Ba₀.₅Sr₀.₅TiO₃/BiAlO₃ interface grown on Na₀.₅Ag₀.₅TaO₃(001) | an ML model of a dielectric-dependent hybrid + SOC (remark: this method failed a lab check) | hole barrier from the first layer into the second: -0.35 eV
β-In₀.₂₅Ga₁.₇₅O₃/β-Al₀.₇₅In₀.₅Ga₀.₇₅O₃ interface grown on β-Al₀.₂₅In₀.₂₅Ga₁.₅O₃(2̄01) | an ML model of a dielectric-dependent hybrid + SOC (remark: this method failed a lab check) | hole barrier from the first layer into the second: -0.14 eV
β-Al₀.₅Ga₁.₅O₃/β-Al₁.₂₅In₀.₂₅Ga₀.₅O₃ interface grown on β-Al₁.₅Ga₀.₅O₃(2̄01) | an ML model of a dielectric-dependent hybrid + SOC (remark: this method failed a lab check) | hole barrier from the first layer into the second: 0.00 eV
Ba₀.₅Sr₀.₅HfO₃/SrTi₀.₇₅Ge₀.₂₅O₃ interface grown on SrTiO₃(001) | an ML model of a dielectric-dependent hybrid + SOC (remark: this method failed a lab check) | hole barrier from the first layer into the second: -0.54 eV